Estimates for ideal, clean interfaces

F-43m ScPtSb (110)/Fm-3m lead selenide (100) stack / surrogate r²SCAN+rVV10 / work of separation per unit area 1.2 J/m^2